Machine-learning estimates, not calculations

[ML-estimated r2SCAN+rVV10] Mg(0001) on top of rutile-type OsO2(101) (remark: this method has passed no lab check, and failed one on pairs that react): work of separation = 2.83 J m-2